A fitted model's guesses for possibly hypothetical materials (not first-principles results).

Calculations on intermetallic FeCo<sub>2</sub>Be in P4/mmm with ML-DFT (r2SCAN) yield a shear elastic modulus of 120 GPa.